ML-r2SCAN, quasi-harmonic to first order gives Pm3Ga20P6 (space group R-3m) an average linear CTE at room temperature (r2SCAN) of 14.7 ppm/K. ML-r2SCAN, quasi-harmonic to first order gives cubic magnesium palladium aluminum silicide (Mg5Pd6Al4Si16) (space group F-43m) an average linear CTE at room temperature (r2SCAN) of 11.2 ppm/K. ML-DFT (r2SCAN) predicts that cubic TiCu3 intermetallic (space group Pm-3m) has a mean linear CTE at room temperature of 12.7 ppm/K. ML-r2SCAN, quasi-harmonic to first order gives monoclinic Cu2Zn4Ge3O9 (space group P2_1) an average linear CTE at room temperature (r2SCAN) of 5.1 ppm/K. ML-r2SCAN, quasi-harmonic to first order gives V8Ni (space group I4/mmm) an average linear CTE at room temperature (r2SCAN) of 7.9 ppm/K. ML-r2SCAN+rVV10 gives Y6WO12 (space group R-3) a mean linear CTE at room temperature of 7.8 ppm/K. ML-r2SCAN+rVV10, quasi-harmonic to first order gives monoclinic silver indium telluride (Ag5InTe6) (space group C2/m) an average linear CTE at room temperature (r2SCAN) of 18.8 ppm/K. ML-r2SCAN, quasi-harmonic to first order predicts that tetragonal scandium iron tungsten oxide (Sc3Fe2WO10) (space group P4_2cm) has an average linear CTE at room temperature (r2SCAN) of 5.9 ppm/K. ML-r2SCAN, quasi-harmonic to first order gives rhombohedral hafnium aluminum nitride (Hf2Al2N) (space group R-3m) an average linear CTE at room temperature (r2SCAN) of 8.6 ppm/K. ML-DFT (r2SCAN) predicts that cubic W3Al intermetallic (space group Pm-3n) has a mean linear CTE at room temperature of 5.1 ppm/K. ML-DFT (r2SCAN) gives YVSi (space group Pnma) a mean linear CTE at room temperature of 9.3 ppm/K. ML-r2SCAN, quasi-harmonic to first order predicts that CaAl2SiS6 (space group Cmce) has an average linear CTE at room temperature (r2SCAN) of 11.6 ppm/K. ML-DFT (r2SCAN) gives LaSi (space group Cmcm) a mean linear CTE at room temperature of 10.3 ppm/K. ML-DFT (r2SCAN) predicts that orthorhombic Sr2Pt2Cu intermetallic (space group Immm) has a mean linear CTE at room temperature of 14.1 ppm/K. ML-r2SCAN, quasi-harmonic to first order predicts that tetragonal B2AsSb (space group P-4m2) has an average linear CTE at room temperature (r2SCAN) of 4.5 ppm/K. ML-DFT (r2SCAN) gives BaFe2O4 (space group Pnma) a mean linear CTE at room temperature of 12.0 ppm/K. ML-DFT (r2SCAN) gives tetragonal YNb2Ga2 intermetallic (space group I4/mmm) a mean linear CTE at room temperature of 8.4 ppm/K. ML-DFT (r2SCAN) predicts that tetragonal barium strontium tin oxide (BaSr2Sn2O7) (space group P4_2/mnm) has a mean linear CTE at room temperature of 9.3 ppm/K. ML-r2SCAN, quasi-harmonic to first order gives orthorhombic Sc2GeO5 (space group Pnnm) an average linear CTE at room temperature (r2SCAN) of 5.1 ppm/K. ML-r2SCAN, quasi-harmonic to first order gives Ni12Ge9AsN2 (space group Fmmm) an average linear CTE at room temperature (r2SCAN) of 12.5 ppm/K. ML-r2SCAN, quasi-harmonic to first order gives hexagonal nickel hafnium silicide (Ni2HfSi2) (space group P6_3/mmc) an average linear CTE at room temperature (r2SCAN) of 8.9 ppm/K. ML-r2SCAN, quasi-harmonic to first order predicts that orthorhombic zinc silicide (ZnSi) (space group Pnma) has an average linear CTE at room temperature (r2SCAN) of 14.3 ppm/K. ML-r2SCAN, quasi-harmonic to first order gives monoclinic Sc2TeO6 (space group P2/c) an average linear CTE at room temperature (r2SCAN) of 5.5 ppm/K. ML-r2SCAN+rVV10, quasi-harmonic to first order predicts that monoclinic indium gallium arsenide (InGa2As3) (space group P2_1/m) has an average linear CTE at room temperature (r2SCAN) of 6.3 ppm/K.